These calculated values have been blurred a little, so none is exact

compound & symmetry & system & theory & remark & result \\
\hline
InGaZnO4 & P2/m & Si_Ga-O_i complex, an ordered alloy & approximate HSE06 & - & association energy for Si_Ga(+1) + O_i(0) → Si_Ga–O_i(+1) 0.13 eV \\
baddeleyite (ZrO2) & - & F atom at an interstitial site beside a La atom occupying a Zr site & approximate HSE06 & the host may rearrange around La_Zr–F_i(0); the host may rearrange around F_i(0); F_i can rearrange into a lower defect & energy lowering upon pairing, La_Zr(0) + F_i(0) → La_Zr–F_i(0) 2.39 eV \\
3C-SiC & - & extra, interstitial hydrogen atom beside nitrogen substituting for carbon & approximate HSE06 & - & binding energy (positive if they attract) (N_C(+1) + H_i(+1) → N_C–H_i(+2)) -0.27 eV \\
monoclinic HfO2 & - & O atom at an interstitial site beside interstitial H & approximate HSE06 & - & defect-pair binding energy for H_i(+1) + O_i(+1) → H_i–O_i(+2) -0.69 eV \\